Approximate values from a learned model for possibly hypothetical materials (not simulated directly).

non-crystalline B17P16S67 | ML-r²SCAN (remark: a learned potential made the glass; the modulus is about 15% above a fully relaxed glass's) | modulus of elasticity: 15.0 GPa
non-crystalline Y0.5Sc0.25Zr0.14La0.11O1.57 | ML-r2SCAN+rVV10 (remark: a learned potential made the glass) | modulus of elasticity: 117 GPa
non-crystalline Si0.78Ca0.15Zr0.07O1.85 | ML-r2SCAN+rVV10 (remark: a learned potential made the glass) | modulus of elasticity: 66 GPa
non-crystalline Bi0.57Sc0.43O1.5 | ML-r2SCAN+rVV10 (remark: a learned potential made the glass) | modulus of elasticity: 68 GPa
a-B13Fe81Hf6 | ML-r²SCAN (remark: a learned potential made the glass; the modulus is about 15% above a fully relaxed glass's) | modulus of elasticity: 152 GPa
non-crystalline Al0.6La0.32Hf0.08O1.54 | ML-r2SCAN+rVV10 (remark: a learned potential made the glass) | modulus of elasticity: 108 GPa
non-crystalline Ge29S16Sb20Te35 | ML-r2SCAN+rVV10 (remark: a learned potential made the glass) | modulus of elasticity: 26.1 GPa
non-crystalline Hf0.65Nb0.29Ti0.06O2.145 | ML-r2SCAN+rVV10 (remark: a learned potential made the glass) | modulus of elasticity: 125 GPa
non-crystalline Lu0.61Hf0.39OxNy (N/(N+O) = 0.5) | ML-r2SCAN+rVV10 (remark: a learned potential made the glass) | modulus of elasticity: 134 GPa
non-crystalline H9N18Nb73 (2.355 g/cm3) | ML-r2SCAN+rVV10 (remark: a learned potential made the glass) | modulus of elasticity: 177 GPa
non-crystalline Ge26Sb20Ta36Y18 | ML-r2SCAN+rVV10 (remark: a learned potential made the glass) | modulus of elasticity: 93 GPa
non-crystalline C13H10Te77 (2.114 g/cm3) | ML-r2SCAN+rVV10 (remark: a learned potential made the glass) | modulus of elasticity: 26.7 GPa
amorphous Si49C43N8 at 2.439 g/cm³ | ML-r2SCAN+rVV10 (remark: a learned potential made the glass) | modulus of elasticity: 204 GPa
non-crystalline S21Te44Zn35 | ML-r2SCAN+rVV10 (remark: a learned potential made the glass) | modulus of elasticity: 30.4 GPa
a-C35Co44Ta21 | ML-r²SCAN (remark: a learned potential made the glass; the modulus is about 15% above a fully relaxed glass's) | modulus of elasticity: 188 GPa
non-crystalline Sn0.89Ta0.11O2.055 | ML-r2SCAN+rVV10 (remark: a learned potential made the glass) | modulus of elasticity: 124 GPa
amorphous In55Hf45 oxide | ML-r2SCAN+rVV10 (remark: a learned potential made the glass) | modulus of elasticity: 122 GPa
amorphous Ti83Sc17 oxide | ML-r2SCAN+rVV10 (remark: a learned potential made the glass) | modulus of elasticity: 127 GPa
non-crystalline As15Sb16Si69 | ML-r2SCAN+rVV10 (remark: a learned potential made the glass) | modulus of elasticity: 71 GPa
non-crystalline Ta0.48B0.45Ca0.07O1.945 | ML-r2SCAN+rVV10 (remark: a learned potential made the glass) | modulus of elasticity: 70 GPa
amorphous Mg62N38 at 2.327 g/cm³ | ML-r2SCAN+rVV10 (remark: a learned potential made the glass) | modulus of elasticity: 111 GPa
amorphous Si91Zn9 oxide | ML-r2SCAN+rVV10 (remark: a learned potential made the glass) | modulus of elasticity: 64 GPa
non-crystalline Hf0.77Mg0.1Si0.08Al0.05O1.875 | ML-r2SCAN+rVV10 (remark: a learned potential made the glass) | modulus of elasticity: 143 GPa
non-crystalline Ge36S21Se43 | ML-r2SCAN+rVV10 (remark: a learned potential made the glass) | modulus of elasticity: 19.5 GPa
a-B20Co64P16 | ML-r²SCAN (remark: a learned potential made the glass; the modulus is about 15% above a fully relaxed glass's) | modulus of elasticity: 187 GPa
a-B20Fe66Si14 | ML-r²SCAN (remark: a learned potential made the glass; the modulus is about 15% above a fully relaxed glass's) | modulus of elasticity: 184 GPa
non-crystalline Sn0.56Ge0.28Ti0.16O2 | ML-r2SCAN+rVV10 (remark: a learned potential made the glass) | modulus of elasticity: 107 GPa
non-crystalline W0.56Zr0.22Y0.17La0.05OxNy (N/(N+O) = 0.46) | ML-r2SCAN+rVV10 (remark: a learned potential made the glass) | modulus of elasticity: 110 GPa
amorphous Si53B47 at 1.643 g/cm³ | ML-r2SCAN+rVV10 (remark: a learned potential made the glass) | modulus of elasticity: 74 GPa
non-crystalline Ge0.87Si0.13OxNy (N/(N+O) = 0.5) | ML-r2SCAN+rVV10 (remark: a learned potential made the glass) | modulus of elasticity: 106 GPa
amorphous (SnO2)0.69(TiO2)0.22(ZrO2)0.09 | ML-r2SCAN+rVV10 (remark: a learned potential made the glass) | modulus of elasticity: 128 GPa
amorphous Hf56La32O12 oxide | ML-r2SCAN+rVV10 (remark: a learned potential made the glass) | modulus of elasticity: 114 GPa